Crystal; Symmetry; Case; Theory; Tunnelling percent of conductivity
CoK2F5; #62; T = 300 K; ML-r2SCAN+U; 40
Bi2AcK3S6; #12; T = 300 K; ML-r2SCAN+rVV10; 18
Al2Se2S; #9; T = 300 K; ML-r2SCAN+rVV10; 1
Bi2NdO4Cl; #123; T = 300 K; ML-r2SCAN; 4
Sn2Ca4Te; #122; T = 300 K; ML-r2SCAN+rVV10; 12
W2BaO6; #12; T = 300 K; ML-r2SCAN+U; 6
Ca3Mn2O7; I4/mmm; at 300 K; ML-r2SCAN+U; 13
scheelite-type CaSeO4; -; T = 300 K; ML-r2SCAN; 8
PdTaGd2LiSO7; #2; T = 300 K; ML-r2SCAN; 13
PtGeS4; #12; T = 300 K; ML-r2SCAN+rVV10; 0
K2FeSe2; Ibam; at 300 K; ML-r2SCAN+rVV10; 9
CuCaSrO3; #12; T = 300 K; ML-r2SCAN; 6
ZnLi2SiC2; #122; T = 300 K; ML-r2SCAN; 3
CaPH13C3O11; #139; T = 300 K; ML-r2SCAN; 36
K2O2; #163; T = 300 K; ML-r2SCAN; 11
Nd4N2Se3; C2/c; at 300 K; ML-r2SCAN; 11
AgAc2RbF12; #143; T = 300 K; ML-r2SCAN; 27
GeTeS; #12; T = 300 K; ML-r2SCAN+rVV10; 3
IrNaSe2; #227; T = 300 K; ML-r2SCAN+rVV10; 5
BaGeSiO4; #11; T = 300 K; ML-r2SCAN+rVV10; 11
ScIn7O12; #15; T = 300 K; ML-r2SCAN; 6
Ag2Ho2CsFrTe5; #1; T = 300 K; ML-r2SCAN+rVV10; 18
CdSeO4; Cmce; at 300 K; ML-r2SCAN; 15
MnMg4Te4Se; #82; T = 300 K; ML-r2SCAN+rVV10; 1